The numbers that follow are not calculations or measurements: all are machine-learned estimates of what the specified method would give. Some random noise has been added.

For the interstitial detachment energy (cost of moving the added interstitial far from the cluster, all species neutral) for one Zn atom in an interstitial position trapped by a complex of one vacancy and four S on adjoining lattice sites in diamond cubic Si (Fd-3m, no. 227), the ML-estimated HSE06 value is 1.03 eV.
With the ML-estimated r²SCAN+rVV10 functional, the relaxed work of adhesion for a film of Sb(0001) on W2C(111) with 1.1e15 atoms/cm² of Ti at the interface (remark: this method has passed no lab check, and failed one on pairs that react) works out to 3.1 J m-2.
According to ML-estimated r²SCAN+rVV10, the relaxed adhesion energy (work per area to split the interface, minimized over which surface keeps the impurity) for the Al(001)/corundum-structured Al2O3(0001) stack with 9.2 atoms of C per square nanometre between the layers (remark: this method failed a lab check: a work of adhesion's change between two substrates) equals 0.8 J m-2.
If ML-estimated HSE06 is used for one Au atom in an interstitial position added to a vacancy decorated with two N on adjacent substitutional sites in diamond cubic Si, the resulting incremental binding energy (separate cluster and interstitial minus the combined complex, all neutral) is about 4.06 eV.
The predicted complex binding energy (energy released on pairing) for neutral pair from neutral constituents for Ni on Si's site next to Zr on Si's site in diamond cubic Si (Fd-3m), using ML-estimated HSE06, is 2.13 eV.
Evaluating the total association energy (energy released when the vacancy and all dopants come together, all species neutral) for a vacant site bordered by one Se and three In in substitutional positions in Ge with ML-estimated HSE06 gives about 5.30 eV.
For the binding energy (positive if they attract) (between neutral defects) for gallium at a substitutional site next to vanadium at a substitutional site in diamond cubic Si, the ML-estimated HSE06 value is 1.2 eV.
Here the relaxed work of adhesion for the Co(0001)/PdCoO2(01-12) junction incorporating H at 7.3 atoms per nm² (remark: this method has passed no lab check, and failed one on pairs that react) is given by ML-estimated r²SCAN+rVV10 as about 1.77 J m-2.
The ML-estimated HSE06 prediction for the interstitial trapping energy (energy before capture minus energy after, neutral charge states throughout) of interstitial Ru bound to a vacant site bordered by four Si in substitutional positions in diamond-cubic Ge is 5.1 eV.
In ML-estimated HSE06, the association energy (neutral pair from neutral constituents, energy cost of separating the pair) associated with Pt on Ga's site next to S on Sb's site in zinc-blende GaSb (F-43m) is about 0.8 eV.
In the ML-estimated HSE06 description of the defect in diamond cubic silicon made by adding the Ti_i defect to the vacancy-centred Bi3V cluster, the interstitial binding energy (relative to the existing neutral cluster and a distant neutral interstitial, positive if bound) is 1.6 eV.
